| formula | space group | system | method | result |
|---|---|---|---|---|
| Be(BH4)F | Cm | - | ML-r2SCAN+rVV10 | hole mass 2.55 mₑ |
| K6ScAs2Se8 | P1 | - | ML-r2SCAN+rVV10 | hole mass 7.9 mₑ |
| Fe2ZrO5 | C2/c | - | ML-r2SCAN+U | hole mass 2.70 mₑ |
| BaBe5P4 | P-3m1 | - | ML-r²SCAN | hole mass 0.41 mₑ |
| K2Rh2GeO6 | C2/m | - | ML-r²SCAN | hole mass 7.5 mₑ |
| C4H4ON2Cr | P-1 | - | ML-r2SCAN+rVV10 | hole mass 18.4 mₑ |
| Hg2TeI2 | P2_12_12_1 | - | ML-r2SCAN+rVV10 | hole mass 1.33 mₑ |
| Li2Fe5O12 | Pnnm | - | ML-r2SCAN+U | hole mass 4.0 mₑ |
| Tl2PbThSe4 | Pmm2 | - | ML-r2SCAN+rVV10 | hole mass 0.36 mₑ |
| B6H6N4 | P2_1/c | - | ML-r2SCAN+rVV10 | hole mass 3.14 mₑ |
| (BF3)3(OF2)2 | C2 | - | ML-r2SCAN+rVV10 | hole mass 34 mₑ |
| Y2SiAg2H6Br2F4 | Cm | - | ML-r2SCAN+rVV10, averaged at 300 K | ⟨m_h*⟩ 1.51 mₑ |
| Cs2SrCaAs2 | P-4m2 | carriers: holes | ML-HSE06 with spin-orbit coupling where it matters, averaged at 300 K, over all directions | average effective mass of holes with the HSE06 hybrid functional 2.18 mₑ |
| Tl2SnCl4F2 | P6_3/m | - | ML-r2SCAN+rVV10 | hole mass 1.59 mₑ |
| CeMn2Ti4O12 | P4/nbm | - | ML-r2SCAN+U | hole mass 7.2 mₑ |
| KBSF8 | Pccn | - | ML-r2SCAN+rVV10 | hole mass 23.6 mₑ |
| Ac2UO6 | Immm | - | ML-r²SCAN | hole mass 2.14 mₑ |
| MgAl4O7 | C2/c | - | ML-r²SCAN | hole mass 3.12 mₑ |
| Cd4Al6O13 | I-43m | - | an ML model of a calculation of effective masses (r2SCAN on HSE06's structure, without spin-orbit coupling) | ⟨m_h*⟩ 9.4 mₑ |
| BaCa2ZnTe4 | Cmcm | - | ML-r2SCAN+rVV10 | hole mass 0.59 mₑ |
| KTlCaCl4 | I4mm | - | ML-r2SCAN+rVV10 | hole mass 2.86 mₑ |
| C12H8Cl2O4Ni | Fdd2 | - | ML-r2SCAN+rVV10 | hole mass 7.8 mₑ |
| RbMnBrF6 | Cm | - | ML-r2SCAN+U+rVV10 | hole mass 11.7 mₑ |
| Na2Sr3PaGa9Se12S6 | C2/m | - | ML-r2SCAN+rVV10 | hole mass 12.1 mₑ |
| Ge12H16CuN6O2Mo2 | P-1 | - | ML-r2SCAN+rVV10 | hole mass 6.2 mₑ |
| ZnAlCrS4 | P4122 | - | ML-r2SCAN+rVV10 | hole mass 2.01 mₑ |
| Y3Ga9SbN3O12 | C2/m | - | ML-r²SCAN | hole mass 1.75 mₑ |
| CaSb2Te4 | Pmmn | - | ML-r²SCAN | hole mass 0.43 mₑ |
| NaZnCl3 | Cmc21 | - | ML-r2SCAN+rVV10 | hole mass 3.3 mₑ |
| Sr2AuO2Cl | R-3m | - | ML-r²SCAN | hole mass 11.8 mₑ |
| Rb2KTlCl6 | P2/c | - | ML-r2SCAN+rVV10 | hole mass 8.1 mₑ |
| C12H12Cl2Ga2O3 | P-1 | - | ML-r2SCAN+rVV10 | hole mass 10.4 mₑ |